Within ML-r²SCAN, HfTa5C6 (space group C2/m) is found to have an electrical resistivity at 300 K of 20.9 micro-ohm cm. TiCa2N2 (space group Immm, no. 71) was studied in ML-PBEsol, where its electrical resistivity at 300 K equals 27.7 micro-ohm cm. Within ML-r²SCAN, BiMn9Sc2P4 (space group R3m, no. 160) is found to have an electrical resistivity at 300 K of 144 micro-ohm cm. Within ML-r²SCAN, Pd4Te (space group Fdd2, no. 43) is found to have an electrical resistivity at 300 K of 41.0 micro-ohm cm. CuPt3Ca4 (space group Pmm2, no. 25) was studied in ML-PBEsol, where its electrical resistivity at 300 K equals 12.7 micro-ohm cm. Within ML-PBEsol with spin–orbit coupling, In5Mg2 (space group C2/c, no. 15) is found to have an electrical resistivity at 300 K of 15.7 micro-ohm cm. Within ML-r²SCAN, GaZr2N (space group Cmcm, no. 63) is found to have an electrical resistivity at 300 K of 44.1 micro-ohm cm. PdScTe (space group Pnma, no. 62) was studied in ML-r²SCAN, where its electrical resistivity at 300 K equals 99 micro-ohm cm. Within ML-r²SCAN, VTi2Si (space group Cmcm, no. 63) is found to have an electrical resistivity at 300 K of 67 micro-ohm cm. FeZn2 (space group P-3m1) was studied in ML-PBEsol with spin–orbit coupling, where its electrical resistivity at 300 K equals 12.8 micro-ohm cm. ZnPdSc (space group Cmcm, no. 63) was studied in ML-r²SCAN, where its electrical resistivity at 300 K equals 16.9 micro-ohm cm. Be5Sr (space group P6/mmm, no. 191) was studied in ML-r²SCAN, where its electrical resistivity at 300 K equals 19.9 micro-ohm cm.